ZnMg₅Sb₂As₂ in P3m1, (101̄1)-oriented surface
functional: ML-r²SCAN+rVV10
ionization potential: 4.08 eV

Sr₄GeS₂ in I4₁/amd, S(Sr) defect, in the growth that favours it most
functional: ML-r²SCAN+rVV10 with HSE06 band edges
remark: further charges may be stable
formation energy with Fermi level in mid gap: 2.57 eV

MgCdGe2As4 in P1
functional: ML-r2SCAN
electronic permittivity: 11.7

potassium(110) on zirconia(210) (polar orthorhombic hafnia type)
functional: ML-r²SCAN+rVV10
remark: this method failed a lab check
work of separation: 0.69 J/m²

a-Ga₀.₄₁C₀.₅₉ (2.476 g/cm3)
functional: ML-r2SCAN
remark: a learned potential made the glass
static dielectric constant: 14.4

In₂CuPr₃K₂SeS₆ in P3m1
functional: ML-r²SCAN and r²SCAN+rVV10
static dielectric constant: 15.2

nickel triphosphide/SiGe(001) metal-semiconductor junction
functional: ML-r²SCAN with HSE06 band edges
remark: this method failed a lab check
electron barrier: 0.51 eV

beryllium(0001) on bixbyite-structured yttrium oxide (110)
functional: ML-r²SCAN+rVV10
remark: this method failed a lab check
work of separation: 1.32 J/m²

magnesium selenide (MgSe) in F4̄3m, V(Se) defect
functional: ML-HSE06
remark: further charges may be stable
transition level above valence band (+1/0): 2.08 eV

Y₄SiSe₃ in I4/mmm
functional: ML-PBEsol
resistivity at 300 K: 20.2 μΩ cm

AlP/In0.625Ga0.375P on Al0.125Ga0.875P(001)
functional: ML-HSE06+SOC
remark: this method failed a lab check
electron barrier from the first layer into the second: 0.33 eV

CuVTlO₄ in P1̄
functional: ML-r²SCAN+U
shear modulus: 16.8 GPa

CdHgS₂ in F4̄3m, (110)-oriented surface
functional: ML-r²SCAN+rVV10
surface energy: 0.47 J/m²

a-Hf₀.₃Si₀.₂₉Ta₀.₂₁Zr₀.₂O₂.₁₀₅
functional: ML-r²SCAN+rVV10
remark: a learned potential made the glass
Young's modulus: 99 GPa

ML tin diselenide supported on Td-MoTe₂
functional: ML-r²SCAN+rVV10
unrelaxed work of separation: 0.26 J/m²

strontium(111) on Zr-terminated 211 MAX-structured zirconium tin carbide (0001)
functional: ML-r²SCAN+rVV10
remark: this method failed a lab check
work of separation: 1.89 J/m²

Ba₂K₂TeO₆ in C2/c
functional: ML-r²SCAN0
estimated band gap: 5.69 eV

Cu₄Te₃ in R3̄m
functional: ML-r2SCAN
formation energy: -0.01 eV per atom

cadmium metastannate (CdSnO₃) in R3̄, (145̄0)-oriented surface
functional: ML-r2SCAN
ionization potential: 6.70 eV

Ti8Nb4Sn5C8 in P-6m2, (0001) surface
functional: ML-r2SCAN
work function: 5.09 eV

BaLaMg4Ga in Pmm2
functional: ML-r2SCAN
formation energy: -0.19 eV per atom

a-Si₀.₆₁Li₀.₃₉O₁.₄₁₅
functional: ML-r²SCAN with HSE06's shift
remark: a learned potential made the glass; this method failed a lab check
estimated Tauc gap: 6.70 eV

SnAl₂S₄ in I4
functional: ML-r²SCAN+rVV10
remark: without LO-TO splitting
highest zone-center phonon frequency: 488 cm⁻¹

lead chloride (101) [Pnma]/aluminum fluoride (0001) [R3̄c]
functional: ML-r²SCAN+rVV10
remark: this method failed a lab check
work of separation: 0.77 J/m²

Ba₅SeS₄ in C2/m, at 300 K
functional: ML-r²SCAN+rVV10
isotopically pure lattice thermal conductivity: 4.4 W/(m K)

Be₂BPN₄ in P2₁/c
functional: ML-r2SCAN
hole mass: 1.23 m_e

Sb₂As₄O₁₅ in P3̄m1, temperature: 300
functional: ML-r²SCAN+rVV10
mean lattice thermal conductivity with one isotope of each element at 300 K by the Boltzmann equation in r2SCAN: 4.1 W/(m K)

ML bismuth oxychloride supported on copper(100)
functional: ML-r²SCAN+rVV10
unrelaxed work of separation: 0.47 J/m²

a-Ta₀.₇₂Hf₀.₁₄Ba₀.₁₄O₂.₂₂
functional: ML-r²SCAN with HSE06's shift
remark: a learned potential made the glass; this method failed a lab check
estimated Tauc gap: 4.78 eV

Y₃B₂C₃ in P2/m, (110)-oriented surface
functional: ML-PBEsol
surface energy: 1.27 J/m²

a-La₀.₄₇Ta₀.₃₃Al₀.₂O₁.₈₃
functional: ML-r²SCAN+rVV10
remark: a learned potential made the glass
density: 6.54 g/cm³

Al₂CuFe in Fm3̄m, (311)-oriented surface
functional: ML-r2SCAN
work function: 4.37 eV